ML estimates for materials that may not exist (not calculations).

Within ML-r2SCAN, Ga₂AlZr₆Sb₃ in Cmcm, #63 is found to have an interband contribution to ε_2 at 0.5 eV of 51. Ti4Mn2Zn3IrPt14 in P4/mmm was studied in ML-r2SCAN, where its elastic modulus c11 equals 331 GPa. Within ML-r2SCAN+rVV10, C7H7MgNO6 in C2/c is found to have a bulk modulus B of 27 GPa. InCsK₂P₂ in Ibam, #72 was studied in ML-r2SCAN+rVV10, where its elastic modulus c66 equals 9.1 GPa.